In place of calculations or measurements, all entries below give a machine-learned model's estimate of what the named method would yield. Some random noise has been added.

The ML-predicted r2SCAN value of the work of separation after relaxation for a layer of Sn(100) on a substrate of TaN(001) (rock salt structure) with 12.5 S atoms per square nanometre sandwiched between them (remark: not checked against measurements) is 0.25 J/m².
Modelling rock salt-type CaO(110) coated with Cd(0001), with 7.1e14 Zr atoms per square centimetre at the boundary (remark: not checked against measurements) with ML-predicted r2SCAN, one finds that the relaxed adhesion energy (work per area to split the interface, minimized over which surface keeps the impurity) is 2.1 J/m2.
For the relaxed separation energy per unit area for the interface between Cr(110) and Ta2C(01-12) (anti-CdI2 structure) containing 3/4 ML of F (remark: not checked against measurements), the ML-predicted r2SCAN value is about 0.9 J/m².
[ML-predicted r2SCAN+rVV10] The interfacial work of separation (both surfaces relaxed, impurity retained by the one that binds it more strongly) for Sn(100) in contact with AlF3(01-12) (rhombohedral trifluoride structure) across an interface containing S at a coverage of 0.20 ML (remark: this method failed a lab check: a work of adhesion's change between two substrates) is 0.2 J/m2.
In the case of the Nb(110)/rutile-type SnO2(100) stack with F at a dose of 4.4e14 cm^-2 between the layers (remark: this method failed a lab check: a work of adhesion's change between two substrates), the relaxed separation work (lower of the values for leaving the impurity on the film or on the substrate) from ML-predicted r2SCAN+rVV10 is about 3.57 J/m2.
ML-predicted r2SCAN puts the relaxed film-substrate work of separation for B-ended CuAl2-type W2B(001) covered first with O at a dose of 3.2e14 cm^-2 and then with Ca(111) (remark: not checked against measurements) at 1.5 J/m².
Going by ML-predicted r2SCAN+rVV10, the interfacial work of separation (both surfaces relaxed, impurity retained by the one that binds it more strongly) for TaN-ended ε-TaN-type TaN(0001) covered first with 8.6 atoms/nm² of Mg and then with Na(110) (remark: this method has passed no lab check, and failed one on pairs that react) should be 1.40 J/m2.
The ML-predicted r2SCAN work of separation after relaxation for the CuZn(110)-on-Zr-ended Zr2SnC(0001) (211 MAX structure) interface carrying F at a coverage of 0.81 ML (remark: not checked against measurements) is about 0.19 J/m2.
For ZrC(001) (rock salt structure) covered first with 0.93 ML of F and then with Cd(0001) (remark: not checked against measurements), the work of separation after relaxation expected from ML-predicted r2SCAN is 1.1 J/m2.
Note on TiN(001) on CrB-type NbB(010) with 3.6e14 S atoms per square centimetre trapped beneath the film (remark: this method has passed no lab check, and failed one on pairs that react): relaxed separation work (lower of the values for leaving the impurity on the film or on the substrate) with ML-predicted r2SCAN+rVV10 is 0.5 J/m².
Method: ML-predicted r2SCAN+rVV10; property: relaxed interfacial work of separation; structure: the interface between In(101) and β-gallia-type Al2O3(100) containing 2/3 ML of O (remark: this method failed a lab check: a work of adhesion's change between two substrates); value: about 0.74 J/m2.
We report the ML-predicted r2SCAN relaxed separation work for an interface holding 4.0 atoms of F per square nanometre between Ti(0001) and ScN(001) (rock salt structure) (remark: not checked against measurements) as about 2.2 J/m2.
ML-predicted r2SCAN+rVV10 predicts the relaxed separation energy per unit area for the Os(0001)/B-type pentoxide-type Nb2O5(111) junction incorporating 1/4 ML of Mn (remark: this method failed a lab check: a work of adhesion's change between two substrates) to be 2.3 J/m².
Here the work of adhesion (energy per area to part the interface into relaxed surfaces, leaving the impurity where the energy is lower) for the Cu(001)/NiSi(011) (MnP structure) interface with 11.3 N atoms per square nanometre (remark: this method has passed no lab check, and failed one on pairs that react) is given by ML-predicted r2SCAN+rVV10 as about 1.6 J/m2.
